Estimated by a model fitted to DFT

According to surrogate r2SCAN+rVV10, Pm-3n Nb3Au(100) on R-3m KErS2(10-14) (remark: this method failed a lab check: work of separation) has an interfacial work of separation of 1.34 J/m2.

At the surrogate r2SCAN+rVV10 level, scheelite-type CaZnF<sub>4</sub>(001) covered by hexagonal Hf(0001) (remark: this method failed a lab check: work of separation) shows an interfacial work of separation of 2.6 J/m2.